Estimated by a model fitted to DFT

ML-estimated HSE06 hybrid DFT predicts that Ti on Sn's site next to W on Sn's site in α-SnO in P4/nmm (remark: shallow levels aren't counted) has a (0/+) CTL below the CBM of 0.06 eV.
surrogate HSE06 hybrid DFT gives a pair made of C-site Mg and Si-site O in 4H-silicon carbide in P63mc, No. 186 (remark: shallow levels aren't counted) a (−/0) CTL below the CBM of 1.13 eV.
ML-estimated HSE06 hybrid DFT predicts that Te on C's site next to interstitial vanadium (V, which isn't a vacancy) in C in Fd-3m (remark: shallow levels aren't counted) has a (3+/4+) CTL below the CBM of 4.77 eV.
ML-HSE06 hybrid DFT gives a pair made of In-site Mg and O-site S in bixbyite indium(III) oxide in Ia-3, No. 206 (remark: shallow levels aren't counted) a (−/+) CTL below the CBM of 0.46 eV.